Mg2HfTe3 [P4/mmm] | ML-r2SCAN+rVV10 | density of states at the Fermi level 0.319 per eV per atom